Estimated by a model fitted to DFT

Within ML-HSE06, the nearest-neighbour configuration of a vacant Zr site and one Sc atom in place of a host Hf atom in Hf0.5Zr0.5O2 in hafnia's polar orthorhombic form, with Hf and Zr in alternate (001) planes (remark: shallow levels aren't counted) is found to have a position of the -3/-5 level above the VBM of 2.17 eV. The Nb_Zr substitutional defect paired with the S_O substitutional defect at nearest-neighbour distance in monoclinic ZrO2 was studied in ML-estimated HSE06 (remark: shallow levels aren't counted), where its transition level above valence band (+3/+1) equals 1.73 eV. The N_O-Sn_Hf complex in monoclinic HfO2 was studied in ML-estimated HSE06 (remark: shallow levels aren't counted), where its -1/-3 thermodynamic level (from VBM) equals 4.99 eV. Be on the Ga sublattice directly beside a single Sb atom replacing Ga in β-Ga2O3 was studied in ML-predicted HSE06 (remark: shallow levels aren't counted), where its transition level for +2/+1 relative to the VBM equals 0.41 eV. F occupying one O site immediately neighbouring the C_La substitutional defect in A-type La2O3 was studied in surrogate HSE06 (remark: shallow levels aren't counted), where its +4/+3 level relative to the VBM equals 0.29 eV. Substitutional aluminum on the titanium sublattice paired with magnesium in place of one strontium atom in tetragonal SrTiO3 was studied in estimated HSE06 (remark: shallow levels aren't counted), where its transition level above valence band (+1/-1) equals 0.45 eV. Within ML-predicted HSE06, Ti substituting for Al directly beside an interstitial H atom in wurtzite AlN (remark: shallow levels aren't counted) is found to have a thermodynamic +2/0 level above the valence band of 2.3 eV. Within ML-predicted HSE06, the Be_B-In_B complex in BN (F-43m) (remark: shallow levels aren't counted) is found to have a ε(0/-1) referenced to the valence band edge of 1.25 eV.